# Predictions of a model fitted to DFT for known or invented materials (not first-principles results)

[ML-r²SCAN] rhombohedral InAsTeS2 (R3m): shear modulus = 15.8 GPa
[ML-r²SCAN] Fr3Rb2IO6 (C2/m): shear modulus = 15.6 GPa
[ML-r²SCAN] Sc9NiIr6Pt2 (P-4m2): shear modulus = 64 GPa
[ML-r²SCAN] triclinic Au2Rh9AgLa8Ca4 (P1): shear modulus = 20.5 GPa
[ML-GGA-PBEsol] trigonal In2Ti4CN (P-3m1): shear modulus = 99 GPa
[ML-r²SCAN] monoclinic ZnIr3Ni4 (C2/m): shear modulus = 109 GPa
[ML-r²SCAN] Sc4AgInAl2 (R-3m): shear modulus = 37.0 GPa
[ML-r²SCAN] orthorhombic ordered Sr0.25Ca0.75La2O4 (Pmn2_1): shear modulus = 43.3 GPa
[ML-r²SCAN] Y2Mg3P6Rh6Au (Pnma): shear modulus = 63 GPa
[ML-LDA] Zr6Nb6Sn3IrAu4 (Pmma): shear modulus = 61 GPa
[ML-r²SCAN] hexagonal Bi3Rb3TeO8 (P-6m2): shear modulus = 25.8 GPa
[ML-r2SCAN+rVV10] triclinic W3Mg2Li12O17 (P-1): shear modulus = 73 GPa
[ML-r²SCAN] tetragonal Au2Pd2NiZn3Al4 (I4_1/amd): shear modulus = 41.6 GPa
[ML-r²SCAN] Zr2Al2ZnAgPt12 (Cm): shear modulus = 80 GPa
[ML-r2SCAN+rVV10] Dy2O2IBr (P4mm): shear modulus = 28.3 GPa
[ML-r²SCAN] monoclinic UCsO3Cl (P2_1/m): shear modulus = 13.7 GPa